Estimated by a model fitted to DFT

tetragonal tungsten disilicide (101)/fcc platinum(100) | estimated r2SCAN+rVV10 | work of separation per unit area 4.85 J m⁻²
orthorhombic perovskite-structured lanthanum gallate (010)–zinc(0001) interface | estimated r2SCAN+rVV10 (remark: this method failed a lab check: a work of adhesion's change between two substrates) | interface separation energy 1.49 J m⁻²
β-Ba₂TiO₄(001)/cubic strontium titanate (100) | estimated r2SCAN+rVV10 | work of separation per unit area 1.33 J m⁻²
tetragonal Nb₄O₅(100)/cation-ordered rock-salt lithium orthoniobate (110) | estimated r2SCAN+rVV10 (remark: this method failed a lab check: work of separation) | work of separation per unit area 1.69 J m⁻²
tetragonal tin(IV) fluoride (001)/hexagonal zinc oxide (101̄0) | estimated r2SCAN+rVV10 | work of separation per unit area 0.34 J m⁻²
Pm-3m NbRh3(110) on C2/m Hf2Te(001) | estimated r2SCAN+rVV10 | work of separation per unit area 2.96 J m⁻²
hexagonal vanadium diboride (101̄2)/rhombohedral RbSmO₂(0001) | estimated r2SCAN+rVV10 (remark: this method failed a lab check: work of separation) | work of separation per unit area 0.61 J m⁻²
orthorhombic chromium monoboride (010)/tetragonal tin dioxide (110) | estimated r2SCAN+rVV10 (remark: this method failed a lab check: work of separation) | work of separation per unit area 2.48 J m⁻²